Predictions of a model fitted to DFT for materials that may not exist (not calculations).

ML-r2SCAN+rVV10 predicts that Cr1 Nb1 Se5 [#11] has a largest local moment of 2.82 Bohr magnetons.
ML-DFT (r2SCAN) predicts that Ge2 Ni3 Ti1 [#12] has a largest local moment of 0.386 Bohr magnetons.
ML-DFT (r2SCAN) gives Cr8 Cu1 Hf8 Na7 S32 [#42] a largest local moment of 2.80 Bohr magnetons.
ML-r2SCAN+D4 gives NaNiUS3 [Cmcm] a largest local moment of 1.81 Bohr magnetons.